amorphous Hf73Zr20Al7 oxide | ML-r2SCAN+rVV10 (remark: a learned potential made the glass) | modulus of elasticity 149 GPa
a-Zr–Sr–Si–O (18.7 at.% Zr, 12.4 at.% Sr, 6.4 at.% Si and 62.5 at.% O) | ML-r2SCAN+rVV10 (remark: a learned potential made the glass) | modulus of elasticity 87 GPa
FeNiP metallic glass (atomic ratio Fe:Ni:P = 56:36:8) | ML-r2SCAN meta-GGA (remark: a learned potential made the glass; the modulus is about 15% above a fully relaxed glass's) | modulus of elasticity 136 GPa
a-Al–Hf–Zr–Sc–O (12.9 at.% Al, 8.5 at.% Hf, 7.7 at.% Zr, 7.7 at.% Sc and 63.2 at.% O) | ML-r2SCAN+rVV10 (remark: a learned potential made the glass) | modulus of elasticity 145 GPa